Within ML-r²SCAN, WPt3Ta3N6S8 (P1, #1) is found to have an energy of cohesion of 5.58 eV/atom.